{"compound": "La(111) on ScN(001) (rock salt structure)", "method": "ML-r²SCAN+rVV10 with HSE06 band edges", "electron barrier [eV]": -0.42}
{"compound": "monoclinic Pd7Te3(310) surface", "space_group": "C2/m", "method": "ML-r2SCAN", "surface energy [J/m2]": 0.58}
{"compound": "orthorhombic MnSn8Pb7S16", "space_group": "Pbca", "method": "ML-r2SCAN", "electronic permittivity": 12.5}
{"compound": "tetragonal ordered Na2Zr0.25Ti0.75Se2S", "space_group": "P4", "system": "antisite sulfur on the zirconium sublattice", "method": "ML-HSE06", "remark": "further charges may be stable", "transition level above valence band (+1/0) [eV]": 0.38}
{"compound": "RbCdAsO4", "space_group": "Pna21", "method": "ML-r2SCAN", "static dielectric constant": 7.2}
{"compound": "orthorhombic Ca14Fe3Pb7S7O46", "space_group": "Pmn2_1", "method": "ML-HSE06", "electronic permittivity": 3.44}
{"compound": "Pca21 ZrO2(100) on P4/nmm PbClF(001)", "method": "ML-r²SCAN+rVV10 with HSE06 band edges", "valence offset (film less substrate) [eV]": -0.46}
{"compound": "Ba3As2O8(0001) (R-3m) on a NbO2(101) (I4_1/a) substrate, fit 2", "method": "ML-r²SCAN+rVV10", "remark": "this method failed a lab check", "work of separation [J/m²]": 0.82}